Surrogate-model predictions

We ran ML-predicted r2SCAN+rVV10 on Imm2 Cu2GeTe3(010) on Fm-3m GeTe(110) (remark: this method failed a lab check: work of separation) and found that its interfacial work of separation is 0.68 J m⁻².
When a cubic rubidium hexachloroplatinate (111)/rhombohedral RbSmS2(0001) junction is calculated with ML-predicted r2SCAN+rVV10, the interfacial work of separation is 0.31 J m⁻².
When a 3C-Ag(100)/rhombohedral strontium nitride bromide (10-14) junction is calculated with ML-predicted r2SCAN+rVV10 (remark: this method failed a lab check: work of separation), the interfacial work of separation is 0.85 J m⁻².
We ran ML-predicted r2SCAN+rVV10 on Pnma IrGe(001) on R-3 La4Ti3O12(10-14) (remark: this method failed a lab check: work of separation) and found that its interfacial work of separation is 1.21 J m⁻².
When a cubic cobalt disilicide (110)/cubic yttrium dihydride (110) junction is calculated with ML-predicted r2SCAN+rVV10, the interfacial work of separation is 2.44 J m⁻².
When a cubic carbon(100)/PbFCl-type NdSF(001) junction is calculated with ML-predicted r2SCAN+rVV10, the interfacial work of separation is 1.61 J m⁻².
When a cubic neodymium monoselenide (100)/tetragonal TiGa3(112) junction is calculated with ML-predicted r2SCAN+rVV10, the interfacial work of separation is 1.53 J m⁻².
When a B2 thorium monotelluride (100)/orthorhombic copper diselenide (101) junction is calculated with ML-predicted r2SCAN+rVV10, the interfacial work of separation is 4.87 J m⁻².
When a matlockite-type calcium hydride bromide (001)/cubic silver chloride (100) junction is calculated with ML-predicted r2SCAN+rVV10, the interfacial work of separation is 0.46 J m⁻².
We ran ML-predicted r2SCAN+rVV10 on a tetragonal Hf2Ge(112)/H-phase Ti2AlN(0001) junction and found that its interfacial work of separation is 3.9 J m⁻².
We ran ML-predicted r2SCAN+rVV10 on a hexagonal scandium diboride (0001)/cubic rubidium hexachlorotellurate (111) junction (remark: this method failed a lab check: work of separation) and found that its interfacial work of separation is 2.72 J m⁻².
When R-3m PdCoO2(01-12) on Cmcm BaZnOS(010) is calculated with ML-predicted r2SCAN+rVV10 (remark: this method failed a lab check: work of separation), the interfacial work of separation is 1.31 J m⁻².
We ran ML-predicted r2SCAN+rVV10 on a hexagonal NdGa2(0001)/titanium disilicide (111) [Fddd] junction and found that its interfacial work of separation is 2.61 J m⁻².
We ran ML-predicted r2SCAN+rVV10 on a cubic lanthanum hexaboride (111)/hexagonal ZrNi3(10-10) junction and found that its interfacial work of separation is 3.06 J m⁻².
When an orthorhombic perovskite SrNbO3(010)/cubic cesium chloride (110) junction is calculated with ML-predicted r2SCAN+rVV10 (remark: this method failed a lab check: work of separation), the interfacial work of separation is 0.8 J m⁻².
When a face-centered cubic aluminum(111)/A15 tungsten(111) junction is calculated with ML-predicted r2SCAN+rVV10, the interfacial work of separation is 4.85 J m⁻².